Machine-learning estimates for real and hypothetical materials:

a-Se53Ag33S14; ML-r2SCAN+rVV10 (remark: a learned potential made the glass); E-modulus 30 GPa
PdIn on AlN(0001); ML-r2SCAN with HSE06 band edges (remark: this method failed a lab check); electron barrier height 2.6 eV
monolayer ZrSe2 on Au(110); ML-r2SCAN+rVV10; unrelaxed interfacial cleavage energy 0.8 J m⁻²
Ni3RhO4 in P3m1; ML-r²SCAN; electrical resistivity at 300 K 31 μΩ·cm
C16H20Br4CdN6O8 in P-1; ML-r2SCAN+rVV10; estimated E_g 2.7 eV
C11H14Pt4O2 in P1; ML-HSE06; estimated E_g 2.5 eV
Pd5Ta2Al in Pbam; ML-r²SCAN; Drude plasma frequency 3.0 eV
P63/mmc Zr2InN(0001) on C2/c Y2MoO6(110); ML-r2SCAN+rVV10 with HSE06 band edges (remark: this method failed a lab check); electron barrier height 0.3 eV